Machine-learning estimates, not calculations

When polar orthorhombic hafnia-structured ZrO2(210) with a W(110) overlayer is calculated with ML-estimated r2SCAN+rVV10 (remark: this method failed a lab check: a work of adhesion's change between two substrates), the work of separation is 1.8 J/m^2.

We ran ML-estimated r2SCAN+rVV10 on Fm-3m ScS(100) on R3m Sb2TeSe2(0001) (remark: this method failed a lab check: work of separation) and found that its work of separation is 0.6 J/m^2.